| Formula | Symmetry | Case | Theory | Remark | Result |
|---|---|---|---|---|---|
| Ba2CeCu2S5 | C2/m, No. 12 | - | ML-hybrid DFT (HSE06) | - | predicted band gap 1.21 eV |
| Ba2La3Mn4In6Sb10 | C2 | (10-1) surface | ML-DFT (r2SCAN) | - | work function 3.86 eV |
| GeMo31S64 | P-6m2, No. 187 | - | ML-hybrid DFT (HSE06) | - | predicted band gap 0.18 eV |
| RbLiMo3O10 | Pnma | - | ML-DFT (r2SCAN) | - | electronic permittivity 3.70 |
| Cu3AlC2 | P63/mmc | Al and Cu on each other's sites, charge: 0 | ML-DFT (r2SCAN) | - | energy to exchange two nearby atoms 1.00 eV |
| Rb3Mn2At2Cl5 | Pnma | - | ML-r2SCAN+U+rVV10 | - | hole mass 3.6 m_e |
| Cs8Pa2Si2S11 | P1 | - | ML-r2SCAN+rVV10 | - | predicted band gap 0.94 eV |
| crystalline AgIr on top of HfO2 | - | - | ML-DFT (r2SCAN) | a learned potential made the glass; this method failed a lab check | effective work function 4.64 eV |
| InAs/In0.375Ga0.625As heterojunction on InP(001) | - | - | ML-HSE06 with spin–orbit coupling | this method failed a lab check | hole barrier from the first layer into the second 0.09 eV |
| BaZnCl4 | Pbcn, No. 60 | - | ML-r2SCAN+rVV10 | - | mean electron mass 0.48 electron masses |
| Hg0.125Cd0.875S0.875Se0.125/InAs heterojunction on InP(110) | - | - | ML-HSE06 with spin–orbit coupling | this method failed a lab check | electron barrier from the first layer into the second -0.06 eV |
| Ag3In on amorphous HfSiO4 with 7 O/nm² between them | - | - | ML-DFT (r2SCAN) | a learned potential made the glass | unrelaxed work of separation 2.26 J/m² |
| Co12Rh3Pt | Im-3m, No. 229 | - | ML-DFT (r2SCAN) | - | energy of formation 0.00 eV per atom |
| RbSmO2 | R-3m, No. 166 | at 300 K | ML-r2SCAN+rVV10 | - | isotopically pure lattice thermal conductivity 7.1 W/(m K) |
| Al3Sc(111) on ZrO2(−111) (baddeleyite structure) | - | - | ML-r2SCAN+rVV10 | this method failed a lab check | work of separation 1.21 J/m² |
| Sr3Ag3Zn2 (10-11) | R3m, No. 160 | - | ML-RPBE | - | adsorption energy of N by RPBE 0.04 eV |